Output of a DFT surrogate.

ML-r2SCAN gives RbTaSe2 (P63/mmc) an electronic permittivity by r2SCAN of 10.7. ML-r2SCAN gives Ba2TlIn21Ga10Te2Se34 (P21/c) an electronic permittivity by r2SCAN of 7.79. ML-r2SCAN predicts that Mg3Zn21B8N24 (R3m) has an electronic permittivity by r2SCAN of 5.30. ML-r²SCAN and r²SCAN+rVV10 gives Cs3Bi2Br9 (P-3m1) an electronic permittivity of 3.88. ML-r²SCANh gives CeGe2O6 (Pbcn) an electronic permittivity of 4.77. ML-HSE06 predicts that Cs2VO3 (Cmcm) has an electronic permittivity of 3.27. ML-r²SCANh predicts that Er2Be2SiO7 (P-421m) has an electronic permittivity of 3.31. ML-r2SCAN gives Cs3LaO3 (P21/m) an electronic permittivity by r2SCAN of 3.47. ML-r2SCAN gives Sr2La(CO3)3F (P21/m) an electronic permittivity by r2SCAN of 2.85. ML-r2SCAN gives CuSbSe2 (P3m1) an electronic permittivity by r2SCAN of 20.4. ML-PBEsol+U gives Rb8IrO6 (R-3) an electronic permittivity of 4.11. ML-r2SCAN gives Tl2Be2GeO7 (P-421m) an electronic permittivity of 4.47. ML-r2SCAN predicts that In3AsS3 (Cm) has an electronic permittivity of 6.75. ML-HSE06, on the structure from r²SCAN+U predicts that ZnMnC2O6 (R3) has an electronic permittivity of 3.09. ML-r²SCAN+U and HSE06 gives CeAsCl3F3 (P63/m) an electronic permittivity of 3.09. ML-HSE06 predicts that BiO2 (dibismuth tetroxide) (C2/m) has an electronic permittivity of 5.72. ML-HSE06 predicts that Na2CaMgP2 (P1) has an electronic permittivity of 6.23. ML-HSE06 gives Li3CaSn2P3 (P63mc) an electronic permittivity of 9.4. ML-HSE06 predicts that Li(VO)2(PO4)2 (Fdd2) has an electronic permittivity of 3.34. ML-r2SCAN predicts that BeGeN2 (I-42d) has an electronic permittivity of 4.99. ML-r2SCAN predicts that TaIBr4 (P-1) has an electronic permittivity by r2SCAN of 4.62. ML-r2SCAN predicts that MoO3 (molybdic oxide) (Ima2) has an electronic permittivity by r2SCAN of 5.11. ML-PBE0 gives Ho3ScO6 (Ia-3) an electronic permittivity of 3.63. ML-HSE06 gives Pb2PdI5 (I4/mcm) an electronic permittivity of 7.90. ML-HSE06 predicts that ZnTiO3 (R-3) has an electronic permittivity of 4.78. ML-r²SCAN+U and HSE06 gives ZnSeSO5 (C2/c) an electronic permittivity of 3.15. ML-r2SCAN gives Cs2MoO4 (dicesium molybdate) (C2/m) an electronic permittivity by r2SCAN of 2.72. ML-HSE06 predicts that Ag2Ni3F8 (C2/m) has an electronic permittivity of 2.44. ML-HSE06 predicts that BaAu2P2S6 (P-1) has an electronic permittivity of 5.10. ML-r²SCAN and r²SCAN+rVV10 predicts that Sr2OS (Pmn21) has an electronic permittivity of 4.02. ML-HSE06 gives BaSr2Zr3O9 (Imm2) an electronic permittivity of 4.04. ML-HSE06 gives Ca3Cd3Sn9O2F38 (P-1) an electronic permittivity of 2.43.